Output of a DFT surrogate for possibly hypothetical materials (not calculations):

When PdBi2 on top of ZnTe(110) is calculated with ML-r2SCAN with HSE06 band edges (remark: this method failed a lab check), the Schottky barrier height for electrons is 1.24 eV.

When V2AlC on SiGe(110) is calculated with ML-r2SCAN with HSE06 band edges (remark: this method failed a lab check), the Schottky barrier height for electrons is 0.55 eV.